Surrogate-model predictions

Task: estimate the ML-estimated r2SCAN result for interstitial Cu diffusion in bixbyite yttria (#206) (charge state -1).
Answer: migration barrier 1.22 eV

Task: estimate the ML-estimated r2SCAN result for Nb migration by the vacancy mechanism in InP (F-43m) (zinc-blende, on In's site, paired with a vacancy of In, charge -1).
Answer: migration barrier 1.81 eV

Task: estimate the estimated r2SCAN result for interstitial Zr diffusion in wurtzite beryllia (#186) (charge state +4).
Answer: migration barrier 2.67 eV

Q: What does ML-estimated r2SCAN give for Fe migration by the interstitial mechanism in ZnTe (F-43m) (zinc-blende, charge +2)?
A: The migration barrier is 0.46 eV.

Q: What does ML-estimated r2SCAN give for Cr migration by the interstitial mechanism in C (Fd-3m) (diamond-cubic, charge +2)?
A: The migration barrier is 2.33 eV.

Q: What does surrogate HSE06 give for Co migration by the interstitial mechanism in LaAlO3 (R-3c) (rhombohedral, charge 0)?
A: The migration barrier is 1.48 eV.

Task: estimate the ML-predicted r2SCAN result for F migration by the vacancy mechanism in InGaAs2 (P-4m2) (ordered zinc-blende, on As's site, paired with a vacancy of As, charge +1).
Answer: migration barrier 2.29 eV

Q: What does surrogate r2SCAN give for interstitial Pd diffusion in rhombohedral yttrium oxyfluoride (#166) (charge state +2)?
A: The migration barrier is 2.01 eV.

Q: What does ML-predicted r2SCAN give for interstitial Co diffusion in zinc-blende gallium antimonide (#216) (charge state +1)?
A: The migration barrier is 0.45 eV.

Task: estimate the ML-predicted r2SCAN result for Ca migration by the vacancy mechanism in BAs (F-43m) (zinc-blende, on B's site, paired with a vacancy of B, charge -4).
Answer: migration barrier 3.75 eV

Q: What does ML-predicted r2SCAN give for Mn migration by the interstitial mechanism in TiO2 (I41/amd) (anatase, charge +2)?
A: The migration barrier is 0.77 eV.

Task: estimate the ML-r2SCAN result for interstitial Hf diffusion in β-silicon nitride (#176) (charge state 0).
Answer: migration barrier 1.01 eV

Q: What does surrogate r2SCAN give for interstitial Ta diffusion in 4H-silicon carbide (#186) (charge state +3)?
A: The migration barrier is 2.25 eV.

Q: What does ML-predicted r2SCAN give for interstitial Fe diffusion in monoclinic hafnia (#14) (charge state 0)?
A: The migration barrier is 2.31 eV.

Q: What does ML-predicted r2SCAN give for V_{Mg}-mediated B_{Mg} diffusion in rock-salt magnesia (#225) (charge state -1)?
A: The migration barrier is 2.15 eV.

Q: What does estimated r2SCAN give for interstitial Ta diffusion in β-gallium(III) oxide (#12) (charge state +4)?
A: The migration barrier is 1.46 eV.

Task: estimate the ML-estimated r2SCAN result for Al migration by the interstitial mechanism in Si (Fd-3m) (diamond-cubic, charge +3).
Answer: migration barrier 1.02 eV

Q: What does surrogate HSE06 give for W migration by the interstitial mechanism in ZnSe (F-43m) (zinc-blende, charge +6)?
A: The migration barrier is 1.91 eV.

Task: estimate the ML-predicted r2SCAN result for Pt migration by the vacancy mechanism in Rh (Fm-3m) (fcc, on Rh's site, paired with a vacancy of Rh).
Answer: migration barrier 1.92 eV

Task: estimate the ML-estimated HSE06 result for interstitial Ba diffusion in bixbyite indium(III) oxide (#206) (charge state +2).
Answer: migration barrier 1.97 eV

Task: estimate the surrogate r2SCAN result for S migration by the interstitial mechanism in GaP (F-43m) (zinc-blende, charge +1).
Answer: migration barrier 1.2 eV

Q: What does ML-predicted r2SCAN give for V_{O}-mediated Te_{O} diffusion in rutile germania (#136) (charge state +2)?
A: The migration barrier is 3.05 eV.

Q: What does surrogate r2SCAN give for V_{O}-mediated Te_{O} diffusion in α-quartz silicon dioxide (#154) (charge state +2)?
A: The migration barrier is 4.14 eV.

Task: estimate the ML-predicted HSE06 result for V_{Zr}-mediated Be_{Zr} diffusion in tetragonal zirconium dioxide (#137) (charge state -6).
Answer: migration barrier 2.28 eV